Estimates, from a fitted model

ML-estimated energy gap [eV]
Tl4FeSn3Br12 2.1
ZnAsAgO3 2.8
Ba2HoVO6 2.7
Sr3V2(SeO4)4 2.7
Sr2ZnBr2O2 3.6
In6.79Bi19.21S38 1.2
Sr2Ni0.76Zn0.24TeO6 3.9
Pb2V4(TeO6)3 (No. 15) 2.5
Ca3O9Ta2Zn 4.5
Na12Sr3CoSi3S16 2.6
K2InGaSe4 2.6
Rb0.7K1.3NiO2 2.5
Ag2.1Ba6Sn4.9S16 2.1
Zn0.97Mn0.03As2 1.1
Na2Bi3CuSe6 (No. 15) 0.59
In0.53Ga0.37Al0.096Ge0.004As 0.9